According to ML-DFT (r2SCAN), VFeGe2 (Pmc21) has an Im ε_inter at ħω = 1.25 eV of 27.9.

At the ML-DFT (r2SCAN) level, K2RhF5(111) surface (Cmcm) shows a mean in-plane tensile surface stress of 0.19 N/m.

According to ML-r2SCAN shifted to the HSE06 gap, Cs2Rb3IO6 (P2/m) has an optical anisotropy Δn in the long-wavelength limit of 0.0199.

According to ML-r2SCAN+rVV10, Fe2Pb2Se3SO2 (P4/nmm) has an estimated electronic band gap Eg with SOC included of 0.02 eV.

According to ML-DFT (r2SCAN), LaAsO4 (I41/amd) has an ab-plane hole mass of 2.95 m_e.

According to ML-DFT (r2SCAN), La2AgSbS5 (Cmc21) has a highest transverse thin-film piezoelectric coefficient e31,f of 1.20 C m⁻².

At the ML-DFT (r2SCAN) level, Lu3Ru4Ge (P4/mmm) shows a reflectivity (650 nm) of 42.8 %.

According to ML-DFT (r2SCAN), CdTiN2 (I-42d) has a bandgap (r2SCAN, SOC not included) of 1.79 eV.

At the ML-DFT (r2SCAN) level, WV4Al (C2/m) shows a real part of the relative permittivity at 633 nm of 1.9.

At the ML-r2SCAN+U level, HfTiMo4O16 (P1) shows a net magnetic moment μ of 0.000 μ_B/atom.

According to ML-DFT (r2SCAN), Mg2Ru5BeB2 (P4/mbm) has an Im ε_inter at ħω = 0.75 eV of 56.

According to ML-DFT (r2SCAN), Y4Se2BiP (P-6m2) has an Im ε_inter at ħω = 0.5 eV of 24.3.